Be7B2C3 (space group P63mc), In-on-C substitution, at the defect's most favorable μ limit; ML-r²SCAN with HSE06 band edges (remark: further charges may be stable); defect formation energy at mid-gap: 6.2 eV
Mg3Ti6MnN6O4 (space group P4mm); ML-r2SCAN; ΔHf: -2.2 eV/atom
a-Mg0.5La0.5O1.07N0.12/4H-SiC gate stack; ML-r²SCAN with hybrid band edges (remark: a learned potential made the glass; this method failed a lab check); conduction band offset (Mg0.5La0.5O1.07N0.12 relative to 4H-SiC): 0.0 eV
TiH2/diamond (110) Schottky junction; ML-r²SCAN with HSE06 band edges (remark: this method failed a lab check); electron injection barrier: 4.3 eV
Sr5Ta4O15 (space group P-3m1), vacant O site; ML-HSE06 (remark: further charges may be stable); (+/0) level relative to the valence band maximum: 4.4 eV
La2Ir4B (space group P21/m); ML-PBEsol; bulk modulus: 169 GPa
Al2SiO2N2 (space group P4122), Al vacancy, in the growth that favours it most; ML-r²SCAN with HSE06 band edges (remark: further charges may be stable); defect formation energy at mid-gap: 3.9 eV
MgRh2IrC (space group P4/mmm), (113) surface; ML-r2SCAN; surface formation energy: 2.0 J/m^2
FeRh5Tl4(110) surface (space group P4/mmm); an ML model of the study of adsorption in HSE06+D4 (starting from r²SCAN's structures); E_ads of OH (HSE06+D4): 0.1 eV
Rb2Mg(H2P2O7)2·2H2O (space group P-1); ML-r2SCAN (remark: without LO-TO splitting); highest phonon wavenumber at q = 0 (without LO–TO splitting): 3445 1/cm
Nb (110) on an AlPO4 (10−12) (berlinite type) substrate; ML-r²SCAN+rVV10 with HSE06 band edges; electron injection barrier: 2.7 eV
ZrPd6Al (space group P4/mmm); ML-r2SCAN; shear modulus of elasticity: 74 GPa
a-Ga–Ge–Te (62 at.% Ga, 19 at.% Ge and 19 at.% Te); ML-r²SCAN+D3 (remark: a learned potential made the glass); energy of formation: -0.2 eV/atom
C9H12ClN3O3Zn (space group P-1); ML-r²SCAN+rVV10; ΔHf: -0.4 eV/atom
Sr0.5Pb0.5Sn0.75Ti0.25O3/PbSnO3 on SrTiO3(001); an ML model of a dielectric-dependent hybrid with spin–orbit coupling (remark: this method failed a lab check); conduction band offset (PbSnO3 relative to Sr0.5Pb0.5Sn0.75Ti0.25O3): -0.9 eV
SrIrBi (space group I41md); ML-r²SCAN+rVV10; plasma energy: 2.2 eV
Na2Ta2WS6 (space group Cmc21), S on W's site; ML-DD-RSH-CAM (remark: further charges may be stable); (0/-) level relative to the valence band maximum: 0.8 eV
ML SnSe/Pb (110); ML-r²SCAN+rVV10; unrelaxed work of adhesion: 0.5 J/m^2
Ca6Cu2O (space group Fm-3m); ML-r²SCAN+rVV10; estimated electronic band gap: 0.0 eV
YIrH6 (space group R-3m); ML-HSE06; estimated electronic band gap: 2.8 eV
rubidium guanidinate (space group Pnma); ML-HSE06; electronic contribution to the dielectric constant: 2.8
amorphous Al64Y26Sc10 oxynitride with 8% N; ML-r2SCAN (remark: a learned potential made the glass); static relative permittivity εr: 12
ordered GeSe0.25S0.75 (space group P-1), In-on-Ge substitution; an ML model of the study of a defect (r²SCAN+rVV10, against HSE06's band edges) (remark: further charges may be stable); mid-gap defect formation energy in the most favourable chemical-potential limit: 0.7 eV
Cu2PbInF8 (space group P-1); ML-HSE06; estimated electronic band gap: 0.1 eV